# A fitted model's guesses for real and hypothetical materials

With ML-HSE06 + SOC, we obtain for In₀.₈₁₂₅Al₀.₁₂₅Ga₀.₀₆₂₅As/In₀.₁₈₇₅Al₀.₈₁₂₅As₀.₆₈₇₅Sb₀.₃₁₂₅ grown on In₀.₆₂₅Al₀.₃₇₅As(001) (remark: this method failed a lab check) a CBM of In₀.₁₈₇₅Al₀.₈₁₂₅As₀.₆₈₇₅Sb₀.₃₁₂₅ relative to In₀.₈₁₂₅Al₀.₁₂₅Ga₀.₀₆₂₅As of 0.96 eV.
With ML-r2SCAN+rVV10, we obtain for K₂Ge₂Se₃ (space group C2/m, no. 12) a bulk modulus K of 22.0 GPa.
Calculations on the (100) surface of CdInAlS4 (space group I-4) with ML-r2SCAN+rVV10 yield an ionization potential (IP) of 6.69 eV.
With ML-DFT (r2SCAN), we obtain for a neutral vacancy on the Se sublattice (VSe) in Tl₂CaCeSe₄ (space group P2/m, no. 10) (Se-rich) a ΔEf of 2.38 eV.
Calculations on Cs8Se8S3O (space group P2/c) with ML-r2SCAN and r2SCAN+rVV10 yield an εs of 7.1.
With ML-DFT (r2SCAN), we obtain for La₃MoRh₄S₉ (space group P-1, no. 2) a bulk modulus K of 97 GPa.
Calculations on Ni on the Ga site (NiGa) in ordered Ga₀.₅Al₀.₅P (space group P-4m2, no. 115) with ML-hybrid DFT (HSE06) (remark: further charges may be stable) yield a transition level ε(0/-1) measured from the VBM of 0.61 eV.
With ML-r2SCAN+U, we obtain for the (100) Ba₃Fe₂Ti₄O₁₄ surface (space group C2, no. 5) (from the bulk band edges) an ionization potential (IP) of 4.26 eV.
Calculations on Lu and Si on each other's sites in Lu6Hf2Si5Se5 (space group Cmcm) (charge: 0) with ML-DFT (r2SCAN) yield an E_f (close antisite pair) of 4.38 eV.
With ML-r2SCAN+rVV10, we obtain for MgB₂S₄ (space group P321, no. 150) a bulk modulus K of 51.2 GPa.
Calculations on amorphous indium-zirconium-tellurium (22 at.% In, 10 at.% Zr and 68 at.% Te) with ML-r2SCAN+rVV10 (remark: a learned potential made the glass) yield a Young's modulus of 25.4 GPa.
With ML-r2SCANh, we obtain for BaIn2O4 (space group C2/m) (remark: without LO-TO splitting) a highest phonon wavenumber at q = 0 (without LO–TO splitting) of 617 cm-1.